Task: estimate the ML-r2SCAN+rVV10 result for Ba4YTe4AuSe2 (Pmm2).
Answer: bulk modulus 40.0 GPa

Q: What does ML-r2SCAN give for ZrTiNb3 (Cmcm)?
A: The bulk modulus is 136 GPa.

Q: What does ML-r2SCAN+rVV10 give for CsGdTe2 (R-3m)?
A: The bulk modulus is 30.6 GPa.

Task: estimate the ML-r2SCAN result for YMgAu2 (Fm-3m).
Answer: bulk modulus 92 GPa

Task: estimate the ML-r2SCAN result for CaAlZn (Pnma).
Answer: bulk modulus 53 GPa

Task: estimate the ML-r2SCAN+rVV10 result for K5Bi4InSe2S8 (R-3m).
Answer: bulk modulus 44.0 GPa

Q: What does ML-r2SCAN+U give for Sm3FeCuNiO8 (C2/m)?
A: The bulk modulus is 162 GPa.

Task: estimate the ML-r2SCAN result for InFeNb2O6 (P63/mcm).
Answer: bulk modulus 86 GPa

Q: What does ML-r2SCAN give for La2PdAu3Al4 (P-4m2)?
A: The bulk modulus is 104 GPa.

Task: estimate the ML-r2SCAN result for Nb2Ni3B2 (Cmmm).
Answer: bulk modulus 245 GPa

Q: What does ML-PBEsol give for TaWV (Imma)?
A: The bulk modulus is 249 GPa.

Task: estimate the ML-r2SCAN result for Fe2TcIn (P4/nmm).
Answer: bulk modulus 133 GPa